Note: every value here is a machine-learned estimate of the named method's result; none was calculated or measured. Some random noise has been added.

Method: ML-predicted r2SCAN+rVV10; property: relaxed work of adhesion; structure: the Cu (111)-on-Zr-terminated ZrB₂ (0001) interface carrying B impurities at 6.6e14 cm⁻² (remark: this method has passed no lab check, and failed one on pairs that react); value: about 4.56 J/m^2.
For CuAu (101) bonded to TiSi (210) with Cl impurities at 5.5e14 cm⁻² in between (remark: not checked against measurements), the work of separation expected from ML-predicted DFT-r2SCAN is 0.19 J/m^2.
The predicted complex binding energy (positive = bound) for neutral defects for Mg on Si's site next to interstitial C in 4H-SiC (P63mc), using ML-predicted DFT-HSE06, is 1.9 eV.
We report the ML-predicted r2SCAN+rVV10 work of separation (relaxed separated slabs minus the joined interface, per unit area, with the impurity on its preferred side) for In (101) deposited over F at 1.25 monolayer coverage on MoC (101̄1) (remark: this method has passed no lab check, and failed one on pairs that react) as about 1.5 J/m^2.
The entry for Ag_i–Pt_Zn in zincblende ZnSe (F-43m, No. 216) records the ML-predicted DFT-HSE06 binding energy (positive if they attract) (between neutral defects) as about 1.6 eV.
ML-predicted r2SCAN+rVV10 puts the work of separation (relaxed, with the impurity staying on whichever surface gives the lower energy) for Rh (001) in contact with polar orthorhombic hafnia-structured ZrO₂ (100) across an interface containing 5.8 atoms of N per square nanometre (remark: this method failed a lab check: a work of adhesion's change between two substrates) at about 1.1 J/m^2.
With exchange and correlation described by ML-predicted DFT-HSE06, the complex binding energy (positive = bound) for neutral pair from neutral constituents for bismuth replacing oxygen neighboring sulfur replacing oxygen in rhombohedral perovskite LAO is 0.7 eV.
If you need the binding energy (positive if they attract) (between neutral defects) for the P–Zn complex (P<sub>S</sub>–Zn<sub>i</sub>) in 2H-WS<sub>2</sub>, ML-predicted DFT-HSE06 gives 2.02 eV.
The neutral-interstitial binding energy for an extra Ag atom between lattice sites bound to a vacancy decorated with four Ga on adjacent substitutional sites in germanium, according to ML-predicted DFT-HSE06, is 3.5 eV.
System: the boron–oxygen complex (B_i–O_i) in C-type scandium(III) oxide; functional: ML-predicted DFT-HSE06; association energy (neutral pair from neutral constituents, energy cost of separating the pair): 5.69 eV.
Result for Au on In's site next to Br on O's site in InGaZnO4 (P2/m, an ordered alloy), ML-predicted DFT-HSE06 level, binding energy Eb (energy released on pairing) for neutral pair from neutral constituents: 1.98 eV.
With ML-predicted DFT-r2SCAN, the segregation energy per dopant atom for an interface between Ti and SiGe (001) containing Pd at an interstitial site (remark: an idealized interface) is -1.9 eV.
Modelling W on Si (110) with an extra Nb atom between lattice sites at the interface (remark: an idealized interface) with ML-predicted DFT-r2SCAN, one finds that the segregation energy (negative when the best interface site is more stable than a site inside the semiconductor) is -1.6 eV.
